# Output of a DFT surrogate for known or invented materials (not simulated directly)

Task: estimate the ML-DFT-r2SCAN result for intermetallic Ni7Pt (space group Fm-3m).
Answer: bulk modulus K 218 GPa

Q: What does ML-DFT-PBEsol give for the (11-2) surface of InTa3N6 (space group C2/m)?
A: The VBM depth below vacuum is 5.45 eV.

Q: What does ML-r2SCAN+U give for the (-111) surface of SrZnMo(PO4)2 (space group P-1) (from the bulk band edges)?
A: The VBM depth below vacuum is 5.31 eV.

Q: What does ML-r2SCAN+rVV10 with HSE06 band edges give for a hexagonal Pd2Si(10-10)/cubic ZnS(110) stack (remark: this method failed a lab check)?
A: The electron Schottky barrier is 1.60 eV.

Q: What does ML-DFT-r2SCAN give for ErHf2MgGe5Rh7 (space group P3m1)?
A: The Drude plasma energy ħΩ_p is 3.28 eV.

Task: estimate the ML-r2SCAN+rVV10 result for Cu(001) on top of Si-terminated RuSi(111) (caesium chloride type) (remark: this method failed a lab check).
Answer: interfacial work of separation 3.01 J m-2

Task: estimate the ML-HSE06+SOC result for the InxAl1−xAs (x = 0.25)/CdS0.625Se0.1875Te0.1875 heterojunction, strained to InP (001) (remark: this method failed a lab check).
Answer: electron barrier from In0.25Al0.75As into CdS0.625Se0.1875Te0.1875 -0.87 eV

Q: What does ML-DFT-HSE06 give for GeSiS glass (atomic ratio Ge:Si:S = 34:4:62) (remark: a learned potential made the glass)?
A: The predicted E_g excluding tail states is 2.81 eV.

Q: What does ML-DFT-r2SCAN give for Y4N2Se2S (space group C2/m)?
A: The static ε_r is 15.3.

Task: estimate the ML-r2SCAN+rVV10 result for Ba11P10 (barium phosphide) (space group Immm).
Answer: predicted bandgap energy 0.66 eV

Q: What does ML-DFT-r2SCAN give for the (10-12) surface of MnMoAlC (space group P-3m1)?
A: The E_surf is 2.01 J m-2.

Task: estimate the ML-DFT-r2SCAN result for Y2Sn4CN6 (space group P2_1/c).
Answer: clamped-ion dielectric permittivity ε(∞) 7.65

Q: What does ML-DFT-HSE06 give for AsSbSe glass (atomic ratio As:Sb:Se = 27:6:67) (remark: a learned potential made the glass)?
A: The predicted E_g excluding tail states is 2.05 eV.

Task: estimate the ML-DFT-r2SCAN result for Sc3Si5 on Ge(110).
Answer: interface energy per unit area 0.25 J m-2

Task: estimate the ML-DFT-r2SCAN result for intermetallic Zr5HgIn4 (space group P4/mmm).
Answer: predicted bandgap energy 0.00 eV

Q: What does ML-DFT-r2SCAN give for a V_Cu^0 center in Li3YCu4Sb2Te3 (space group C2) (Cu-rich)?
A: The formation energy E_f is -0.13 eV.